Neural-network predictions for real and hypothetical materials

When Y2Ge (I4/mmm) is calculated with ML-r²SCAN+rVV10, the ħω_p is 2.43 eV.
When the β-AlGaO3/β-AlxIn1−xGaO3 (x = 0.75) interface, (001) orientation, at the in-plane lattice constant of β-Al1.5In0.5O3 is calculated with an ML model of a dielectric-dependent hybrid+SOC (remark: this method failed a lab check), the valence band offset Ev(β-AlGaO3) − Ev(β-Al0.75In0.25GaO3) is -0.07 eV.
When amorphous Ge41Si10As10S39 is calculated with ML-r²SCAN+D3 (remark: a learned potential made the glass), the formation energy is -0.17 eV atom⁻¹.
When YZr on amorphous Al2O3 is calculated with ML-DFT (r2SCAN) (remark: a learned potential made the glass), the W_sep (unrelaxed) is 3.61 J m⁻².
We ran ML-BEEF-vdW, on RPBE's structures on a (10-1)-oriented surface of Mn1 Ni2 Te3 (P2_1/m) and found that its ΔE_ads of N* (DFT, BEEF-vdW) is 1.68 eV.
When the VPt3–AlGaN2(10-10) interface is calculated with ML-r²SCAN with HSE06 band edges (remark: this method failed a lab check), the n-type Schottky barrier is 1.85 eV.
We ran ML-DFT (r2SCAN) on Al2 Ga10 Re20 Y3 Zn5 (P-31m) and found that its formation energy from the elements is -0.14 eV atom⁻¹.
We ran ML-DFT (r2SCAN) on Fe4 Mo3 Ru8 Ti15 (P4/mmm) (remark: without LO-TO splitting) and found that its top zone-centre optical mode is 343 cm-1.